{"formula": "Y3Mo2AuN2", "sg": "P-1, triclinic", "xc": "ML-DFT-r2SCAN", "cohesive energy including spin-orbit coupling [eV/atom]": 5.61}
{"formula": "Sr2Cu2Al3", "sg": "C2/m, monoclinic", "xc": "ML-DFT-r2SCAN", "cohesive energy including spin-orbit coupling [eV/atom]": 3.45}
{"formula": "CaScGeIO8", "sg": "P-1, triclinic", "xc": "ML-DFT-r2SCAN", "cohesive energy including spin-orbit coupling [eV/atom]": 4.78}
{"formula": "ScW5Cr6", "sg": "Immm, orthorhombic", "xc": "ML-DFT-r2SCAN", "cohesive energy including spin-orbit coupling [eV/atom]": 5.06}
{"formula": "RbWO3", "sg": "Pm-3m, cubic", "xc": "ML-DFT-r2SCAN", "cohesive energy including spin-orbit coupling [eV/atom]": 5.66}
{"formula": "CoCr2Te4", "sg": "C2/m, monoclinic", "xc": "ML-DFT-r2SCAN", "cohesive energy including spin-orbit coupling [eV/atom]": 3.09}
{"formula": "Rb2KLaBr6", "sg": "P21/c", "xc": "ML-r2SCAN+rVV10", "cohesive energy including spin-orbit coupling [eV/atom]": 3.57}
{"formula": "Mn3IrSi2", "sg": "Pmc2_1, orthorhombic", "xc": "ML-DFT-r2SCAN", "cohesive energy including spin-orbit coupling [eV/atom]": 4.67}
{"formula": "HfPd5Ge", "sg": "P4/mmm, tetragonal", "xc": "ML-DFT-r2SCAN", "cohesive energy including spin-orbit coupling [eV/atom]": 5.07}
{"formula": "Sr2ScAlSe5", "sg": "Cmc2_1, orthorhombic", "xc": "ML-r2SCAN+rVV10", "cohesive energy including spin-orbit coupling [eV/atom]": 4.69}
{"formula": "Au2InZn", "sg": "Pmmn, orthorhombic", "xc": "ML-DFT-r2SCAN", "cohesive energy including spin-orbit coupling [eV/atom]": 2.93}
{"formula": "GaHf3N2", "sg": "P6_3/mmc, hexagonal", "xc": "ML-DFT-r2SCAN", "cohesive energy including spin-orbit coupling [eV/atom]": 6.54}